TaNbS in P4/nmm, Nb–S antisite pair, charge: 0; ML-DFT-r2SCAN; total energy change on exchanging the positions of two nearby atoms: 3.61 eV
CaY4O7 in C2/c, Ca–Y antisite pair, charge: 0; ML-DFT-r2SCAN; total energy change on exchanging the positions of two nearby atoms: 0.50 eV
CuHf2O5 in P1, Cu–Hf antisite pair, charge: 0; ML-r²SCAN+U; total energy change on exchanging the positions of two nearby atoms: 1.30 eV
Ba3Si2Al6O16 in P-1, Al–Si antisite pair, charge: 0; ML-DFT-r2SCAN; total energy change on exchanging the positions of two nearby atoms: 1.10 eV
HfNiSn in Pnma, Sn and Ni on each other's sites, charge: 0; ML-DFT-r2SCAN; total energy change on exchanging the positions of two nearby atoms: 2.43 eV
La2RuAgN in P4/mmm, Ag and Ru on each other's sites, charge: 0; ML-DFT-r2SCAN; total energy change on exchanging the positions of two nearby atoms: 2.43 eV
BaMgTiTe4 in I-4, Mg–Ti antisite pair, charge: 0; ML-r²SCAN+rVV10; total energy change on exchanging the positions of two nearby atoms: 0.87 eV
CrPd3 in Pm-3m, Cr–Pd antisite pair, charge: 0; ML-DFT-r2SCAN; total energy change on exchanging the positions of two nearby atoms: 0.42 eV